Estimates, from a fitted model

Columns: ML-estimated energy gap [eV]; ML-estimated polycrystalline bulk modulus [GPa]; ML-estimated melting point [kelvin]; ML-estimated characteristic Debye temperature [K]; ML-estimated heat conductivity [W/(m K)]
Rb0.4Cs0.6I3 = 1.70 6.0 548 86.7 0.31
Ca<sub>3</sub>Se<sub>3</sub>ClO<sub>8</sub> = 4.77 48.9 1185 329 2.1
Mo0.09W0.91S2 = 2.09 57 1634 262 90
Ba<sub>0.22</sub>Sr<sub>0.78</sub>Si<sub>2</sub> [Pnma, orthorhombic] = 1.10 40.7 1463 353 2.3
HoSeBrO<sub>3</sub> = 4.57 44.2 1245 230 1.9
Sr(SbS2)2 = 1.78 28.6 958 215 1.0
La<sub>4</sub>SeBr<sub>2</sub>O<sub>8</sub> = 4.13 82 1769 308 1.8
SrSe<sub>0.6</sub>Te<sub>0.4</sub> = 3.63 42.4 2071 236 4.1